ML estimates for known or invented materials (not calculations).

Formula & Symmetry & System & Functional & Result \\
\hline
Zn₃BeSe₄ & I-42m & - & ML-r²SCAN and r²SCAN+rVV10 & optical reflectivity at photon energies below Eg 0.18 \\
DyBO3 & R-3c & at 300 K & ML-DFT (r2SCAN) & Cv-weighted anharmonic phonon linewidth as % of frequency 2.4 \\
CaGd₂O₄ & Fd-3m & - & ML-r²SCAN and HSE06 & double refraction 0.00 \\
GeTa2O6 & Pnma & - & ML-r²SCAN shifted to the HSE06 gap & limiting efficiency of a 0.5-micrometre-thick solar cell based on the direct absorption spectrum 2 % \\
cubic BaMoO₃(100) deposited on cubic ZnS(100), fit 2 & - & - & ML-r²SCAN+rVV10 & interfacial dipole energy -0.9 eV \\
Pt6MgGa8 & R-3 & - & ML-DFT (r2SCAN) & lowest Drude plasma frequency 4.5 eV \\
Na₂CuSbS₄ & I-42m & - & ML-HSE06+SOC & electron DOS effective mass 0.8 m0 \\
ZnFeS₂ & R3m & - & ML-HSEsol & magnetization 0.00 T \\